Properties predicted by machine learning for possibly hypothetical materials (not calculations)

With ML-DFT-r2SCAN, we obtain for HfZr4Fe6Ge9Ir [Amm2, #38] a bare plasma frequency ω_pl of 1.98 eV.
Calculations on W(110) on B-ended ZrB2(0001) (aluminium diboride structure) with ML-r2SCAN+rVV10 (remark: this method failed a lab check) yield a W_sep of 6.28 J/m².
With ML-r2SCAN+rVV10, we obtain for amorphous Ge–Ti–Hf–Y–O (12.9 at.% Ge, 9.5 at.% Ti, 7.5 at.% Hf, 4.1 at.% Y and 66 at.% O) (remark: a learned potential made the glass) an elastic modulus of 99 GPa.
With ML-DFT-r2SCAN, we obtain for GdZr2As3 [Fmmm, #69] an estimated VBM–CBM gap of 0.00 eV.
Calculations on ScAgSn [F-43m, #216] with ML-HSE06 with spin-orbit coupling where it matters, averaged at 300 K, over all directions yield a direction-averaged hole mass from HSE06 of 0.39 mₑ.
With ML-r2SCAN+rVV10, we obtain for ZnAlON [Pca21, #29] (remark: without LO-TO splitting) a highest Γ-point phonon frequency of 780 cm⁻¹.
With ML-DFT-r2SCAN, we obtain for NaAg2 [Fd-3m, #227] a room-temperature resistivity of 5.7 uOhm cm.
With ML-r2SCAN with HSE06 band edges, we obtain for Li on Sr's site in SrCa3Ge2 [Pmc21] (remark: further charges may be stable) a transition level ε(0/-1) measured from the VBM of 0.00 eV.
Calculations on SrFeHfLaN2(111) [P-4m2, #115] with ML-DFT-PBEsol yield a surface energy per unit area of 1.15 J/m².
With ML-r2SCAN+rVV10, we obtain for bilayer Zr2SiAsTe2 (remark: this method failed a lab check) a work of separation W_sep of 0.412 J/m².
Calculations on Ca5GeSb2 [Pnma, #62] with ML-DFT-HSE06 yield an estimated VBM–CBM gap of 0.85 eV.
With ML-r2SCAN+rVV10, we obtain for amorphous Ir69Pb31 oxide (remark: a learned potential made the glass) a ΔE_form of -1.25 eV per atom.